Estimates, from a fitted model

Columns: ML-estimated characteristic Debye temperature [K]; ML-estimated formation enthalpy [eV atom⁻¹]; ML-estimated atomic volume [Å³]
Na$_{0.9}$Sr$_{0.1}$Ge$_{3}$ is 263 -0.12 23.0
Nb$_{2}$Pt$_{3}$S$_{8}$ is 218 -0.74 19.78
Nb2CrMo is 352 -0.04 15.95
YRu2Bi2 (I4/mmm) is 190 -0.27 21.7
intermetallic ErPd2Bi is 177 -0.84 19.83
Lu$_{4}$Cd$_{0.7}$In$_{0.3}$Ir is 199 -0.57 24.3
Ca$_{2}$O is 337 -2.14 24.9
Si$_{3}$Pt$_{7}$ is 267 -0.62 14.74
ScPd$_{0.8}$Ni$_{0.2}$ is 304 -0.83 17.48
Ta$_{2}$GaSn$_{3}$ is 286 -0.16 20.4
Sr$_{3}$Co$_{0.01}$Sn$_{0.99}$O is 287 -1.67 27.1
FeRuSeSi is 317 -0.39 14.73
YbSi$_{2}$O$_{2}$ is 407 -2.04 15.07
V5TiBr2 is 343 -0.54 16.24
LaNi3As is 280 -0.67 15.81
MoTe$_{1.18}$Se$_{0.82}$ is 223 -0.49 23.0